README: all listed values are machine-learned estimates of what the stated method would give and should not be cited as calculations or measurements. Some random noise has been added.

The surrogate r2SCAN+rVV10 result for the relaxed interfacial work of separation of a film of Cu(111) on Fe2P-type Pd2Si(10-11) with Zr at a dose of 9.4e14 cm^-2 at the interface (remark: this method has passed no lab check, and failed one on pairs that react) is about 3.77 J/m².
With exchange and correlation described by surrogate r2SCAN, the work of separation (relaxed separated slabs minus the joined interface, per unit area, with the impurity on its preferred side) for monoclinic tungsten trioxide-type WO3(010) coated with Ni(111), with 9.9e14 atoms/cm² of C at the boundary (remark: not checked against measurements) is 0.3 J/m2.
With surrogate HSE06, the pairing energy (isolated neutral defects minus neutral pair, positive if bound) for Au occupying one Si site adjacent to one Na atom in place of a host Si atom in silicon is 1.8 eV.
This section concerns NiAl(110) on MgF2(110) (rutile structure) with 1.3e15 F atoms per square centimetre between them (remark: not checked against measurements), whose relaxed interfacial work of separation in surrogate r2SCAN is about 0.2 J/m2.
The surrogate HSE06 binding energy for the Ba_Ce substitutional defect with a single Mn interstitial as its nearest neighbour in fluorite CeO2 (remark: all defects neutral) is 3.2 eV.
With surrogate HSE06, the pairing energy (isolated neutral defects minus neutral pair, positive if bound) for an extra Nb atom between lattice sites immediately neighbouring the Be-on-Ge substitution in quartz-type GeO2 is 7.8 eV.
Note on the B interstitial and the Sn-on-Zr substitution on neighbouring sites in monoclinic ZrO2 (remark: all defects neutral): pair binding energy with surrogate HSE06 is 0.8 eV.
Result for a defect pair in GeO2 (P3121) with substitutional N on the O site next to an interstitial Na atom, surrogate HSE06 level, pair binding strength (energy by which the neutral pair lies below its separate neutral constituents): 3.2 eV.
Based on surrogate HSE06, the neutral binding energy (referenced to the two isolated neutral defects, positive if pairing is favoured) for vanadium at an interstitial site directly beside the Hf interstitial in germanium is estimated at about 1.6 eV.
For the relaxed film-substrate work of separation of the Au(001)/PtCoO2(01-12) (delafossite structure) interface with Ti at 4.6 atoms per nm² (remark: not checked against measurements), surrogate r2SCAN yields 2.62 J/m2.
The surrogate r2SCAN value of the segregation energy (minimum dopant energy over interface sites minus its energy within the semiconductor) for C at an interstitial site at the interface between VSi2 and Ge(001) (remark: an idealized interface) is -3.71 eV.
Entry for Sc on the In sublattice with Au substituting for In as its nearest neighbour in zinc-blende InP: surrogate HSE06 pair binding strength (energy by which the neutral pair lies below its separate neutral constituents) = 0.27 eV.
If surrogate r2SCAN is used for In occupying one Si site at the interface that Si(001) forms with LaZn4 (remark: an idealized interface), the resulting interfacial segregation energy is -1.7 eV.
